ML-r2SCAN+rVV10 with HSE06 band edges predicts that orthorhombic YFeO₃(110) contacted by hexagonal Hf(10-11) (remark: this method failed a lab check) has an n-type SBH of 0.71 eV.
ML-r2SCAN+rVV10 with HSE06 band edges gives tetragonal SnF₄(001) contacted by cubic Fe(100) (remark: this method failed a lab check) an n-type SBH of 0.11 eV.